formula, symmetry, theory, αe
Mg2Sc3U2O12, Cmmm, ML-r2SCAN, 7